Estimates for ideal, clean interfaces

Calculations on Ca2Ta2O7(110) on a CsAu(110) substrate with ML-r2SCAN+rVV10 yield an interface separation energy of 0.52 J/m².
With ML-r2SCAN+rVV10, we obtain for Ba3SnO(110) on a B6P(10-11) substrate (remark: this method failed a lab check: work of separation) an interface separation energy of 1.53 J/m².